{"formula": "SrSbAuSeS2", "sg": "C2", "xc": "ML-HSE06", "predicted band gap [eV]": 1.73}